Estimated by a model fitted to DFT

monoclinic HfO2, Br_O-W_Hf pair; ML-estimated HSE06 (remark: shallow levels aren't counted); transition level above valence band (-3/-4): 5.61 eV
alpha-Al2O3 (R-3c), substitutional niobium on the aluminum sublattice paired with silicon substituting for aluminum; ML-predicted HSE06 (remark: shallow levels aren't counted); transition level above valence band (0/-1): 6.52 eV
4H-SiC, O on C's site next to Sn on Si's site; ML-estimated HSE06 (remark: shallow levels aren't counted); position of the +2/+1 level above the VBM: 1.73 eV
baddeleyite (ZrO2), Re_Zr-V_Zr pair; ML-HSE06 (remark: shallow levels aren't counted); energy of the +3/+2 transition above the valence band top: 1.02 eV